sodium gallium rhodium sulfide (Na4GaRh3S8) in R-3m, #166 was studied in ML-r2SCAN, where its mean linear CTE at room temperature equals 15 ×10⁻⁶ K⁻¹.

Within ML-r²SCAN, quasi-harmonic to first order, Ag2 Mo6 O17 Sn3 Te1 in Ama2, #40 is found to have a r2SCAN-calculated average linear thermal expansivity at room temperature of 7 ×10⁻⁶ K⁻¹.

intermetallic MgCoNb in Amm2, #38 was studied in ML-r²SCAN, quasi-harmonic to first order, where its r2SCAN-calculated average linear thermal expansivity at room temperature equals 10 ×10⁻⁶ K⁻¹.

intermetallic Ba3Zr4Ga9Co6 in Pmmn, #59 was studied in ML-r²SCAN, quasi-harmonic to first order, where its r2SCAN-calculated average linear thermal expansivity at room temperature equals 13 ×10⁻⁶ K⁻¹.

Within ML-r2SCAN, Al2InGa3As6 in Amm2 is found to have a mean linear CTE at room temperature of 6 ×10⁻⁶ K⁻¹.

intermetallic Dy7ThAl8 in Pbcm, #57 was studied in ML-r2SCAN, where its mean linear CTE at room temperature equals 11 ×10⁻⁶ K⁻¹.

K2ZnS2 in Ibam was studied in ML-r²SCAN+rVV10, quasi-harmonic to first order, where its r2SCAN-calculated average linear thermal expansivity at room temperature equals 23 ×10⁻⁶ K⁻¹.

MgPd in Cmcm was studied in ML-r2SCAN, where its mean linear CTE at room temperature equals 16 ×10⁻⁶ K⁻¹.

Within ML-r²SCAN, quasi-harmonic to first order, calcium zinc platinum oxide (Ca3Zn2Pt3O10) in P-1, #2 is found to have a r2SCAN-calculated average linear thermal expansivity at room temperature of 8 ×10⁻⁶ K⁻¹.

Ti7NbN8 in Fm-3m was studied in ML-r2SCAN, where its mean linear CTE at room temperature equals 7 ×10⁻⁶ K⁻¹.

intermetallic Ni2Ir in Pnnm, #58 was studied in ML-r²SCAN, quasi-harmonic to first order, where its r2SCAN-calculated average linear thermal expansivity at room temperature equals 10 ×10⁻⁶ K⁻¹.

Within ML-r2SCAN, Ca6 Ge2 O5 S5 in C2, #5 is found to have a mean linear CTE at room temperature of 14 ×10⁻⁶ K⁻¹.

Within ML-r2SCAN, yttrium erbium zirconium nitride (YErZr5N8) in Pm, #6 is found to have a mean linear CTE at room temperature of 7 ×10⁻⁶ K⁻¹.

ordered Ba0.5Ca0.5O in R-3m, #166 was studied in ML-r²SCAN, quasi-harmonic to first order, where its r2SCAN-calculated average linear thermal expansivity at room temperature equals 15 ×10⁻⁶ K⁻¹.

yttrium selenide (Y2Se) in P42/mnm, #136 was studied in ML-r2SCAN, where its mean linear CTE at room temperature equals 10 ×10⁻⁶ K⁻¹.

Within ML-r²SCAN, quasi-harmonic to first order, osmium iron silicide (OsFeSi2) in P21, #4 is found to have a r2SCAN-calculated average linear thermal expansivity at room temperature of 8 ×10⁻⁶ K⁻¹.

yttrium niobium nitride (YNb3N6) in P21/m, #11 was studied in ML-r²SCAN, quasi-harmonic to first order, where its r2SCAN-calculated average linear thermal expansivity at room temperature equals 9 ×10⁻⁶ K⁻¹.

TlW3N2 in P-31m was studied in ML-r²SCAN, quasi-harmonic to first order, where its r2SCAN-calculated average linear thermal expansivity at room temperature equals 8 ×10⁻⁶ K⁻¹.

Nb4In2Ag2S9 in P-6m2 was studied in ML-r²SCAN, quasi-harmonic to first order, where its r2SCAN-calculated average linear thermal expansivity at room temperature equals 14 ×10⁻⁶ K⁻¹.

Within ML-r2SCAN, Cd3 Cr1 Nb7 O25 Y1 in P-1, #2 is found to have a mean linear CTE at room temperature of 7 ×10⁻⁶ K⁻¹.

Within ML-r²SCAN, quasi-harmonic to first order, intermetallic Ti4Al3 in I4/mmm, #139 is found to have a r2SCAN-calculated average linear thermal expansivity at room temperature of 9 ×10⁻⁶ K⁻¹.

Within ML-r2SCAN, titanium carbide (TiC) in Fm-3m, #225 is found to have a mean linear CTE at room temperature of 6 ×10⁻⁶ K⁻¹.

Within ML-r²SCAN, quasi-harmonic to first order, intermetallic PdAg2Zn3 in P4/mmm, #123 is found to have a r2SCAN-calculated average linear thermal expansivity at room temperature of 19 ×10⁻⁶ K⁻¹.

Ge1 In2 S7 Sb1 Si3 in C2/m, #12 was studied in ML-r2SCAN, where its mean linear CTE at room temperature equals 13 ×10⁻⁶ K⁻¹.